Crystal, Symmetry, Functional, Compression modulus [GPa]
Zr5MnRu4, P4/mmm, ML-r²SCAN, 162